Estimated by a model fitted to DFT

When Fm-3m Rh2P(111) on Pnma Ni3B(010) is calculated with surrogate r2SCAN+rVV10, the work of separation is 3.77 J/m².
When a 1T-PtTe2(0001)/hexagonal ScTe(10-13) junction is calculated with surrogate r2SCAN+rVV10, the work of separation is 1.42 J/m².
When a hexagonal Nb3S4(10-10)/monoclinic BiVO4(11-1) junction is calculated with surrogate r2SCAN+rVV10 (remark: this method failed a lab check: work of separation), the work of separation is 1.35 J/m².
We ran surrogate r2SCAN+rVV10 on I41md NbP(103) on R3m NiS(02-21) and found that its work of separation is 1.69 J/m².
We ran surrogate r2SCAN+rVV10 on a rhombohedral CdCl2(0001)/cubic ScF3(110) junction and found that its work of separation is 0.15 J/m².
When an α-CdP2(010)/Ruddlesden-Popper Ba2ZrS4(001) junction is calculated with surrogate r2SCAN+rVV10, the work of separation is 0.72 J/m².
We ran surrogate r2SCAN+rVV10 on an orthorhombic Gd3GaO6(110)/orthorhombic SiS2(010) junction and found that its work of separation is 0.29 J/m².
When a monoclinic Ni3Sn4(001)/hexagonal AlB2(10-12) junction is calculated with surrogate r2SCAN+rVV10, the work of separation is 2.21 J/m².
When P63/mmc LaSeF(0001) on P63/mmc BN(0001) is calculated with surrogate r2SCAN+rVV10, the work of separation is 0.25 J/m².
When Pnnm FeP2(101) on P4/nmm AgLaOS(001) is calculated with surrogate r2SCAN+rVV10, the work of separation is 1.48 J/m².
When an orthorhombic MgGeN2(010)/cubic HfO2(110) junction is calculated with surrogate r2SCAN+rVV10, the work of separation is 1.65 J/m².
We ran surrogate r2SCAN+rVV10 on Fm-3m SrO(100) on R-3m Cs2O(0001) and found that its work of separation is 0.23 J/m².